Cs3F8Pa (C2/c) by ML-DFT (r2SCAN) -> average electron effective mass 48 m_0
CdTiO3 (cadmium titanium oxide) (P-1) by ML-DFT (r2SCAN) -> average electron effective mass 1.09 m_0
AlBr6H16N5O3 (R32) by ML-r2SCAN+rVV10 -> average electron effective mass 0.47 m_0
RaSrTi2O6 (P1) by ML-DFT (r2SCAN) -> average electron effective mass 1.14 m_0
Li2Y2B2TeO10 (P21/c) by ML-DFT (r2SCAN) -> average electron effective mass 0.93 m_0
LiAsTeO6 (P321) by ML-DFT (r2SCAN) -> average electron effective mass 0.43 m_0
F7Fe2Tl (Cmmm) by ML-DFT (r2SCAN) -> average electron effective mass 14.7 m_0
AgAlCa2S6Sn (P-1) by ML-DFT (r2SCAN) -> average electron effective mass 0.65 m_0